Estimates, from a fitted model

compound | ML-estimated thermal conductivity [W/(cm K)]
Hf0.75Zr0.25C0.96 0.333
Bi16S3 0.0163
Na2Li6FeBr2Cl8 0.0108
CeCo4P12 0.132
Sm3Mn2GaC2O12 0.0189
Na2MnNiO4 0.0451
CeNiBi 0.0234
TbMnLiAs2 0.0266
YNa3Bi2 0.0147
AsInAg2 0.160
TiAlIr2 0.247
CeOAsS2 0.0103
In0.8Ga0.19As0.81P0.2 0.056
Bi3Pd 0.109
F10HfMn3 0.0162
Ba4LaFe3O12 0.0170
Y3SbO3 0.0225
BaH4SO6 (C2/c, #15) 0.0114
NdCo10Ti2 0.131
Ca2.958Mn0.003Fe0.099Ga0.388Al1.552Si3O12 0.054
TiCrSb 0.0483
CoBiS 0.0330
TlKS2 0.0100
NbCoGe 0.074
Sr0.97Zn0.03S (F-43m, #216) 0.064
LaSbPd 0.0175
Mo3S4O (P-1, #2) 0.065
LiEuSe2 0.0200
CsNa2AsS4 0.0096
InNbNi2 0.126
Ti4InS8 0.0137
LiY0.82Lu0.18F4 0.0457